Neural-network predictions for real and hypothetical materials:

compound	functional	remark	electron barrier from the semiconductor into the insulator [eV]
amorphous ScPO4 on Ge	ML-r²SCAN with hybrid band edges	a learned potential made the glass; this method failed a lab check	3.78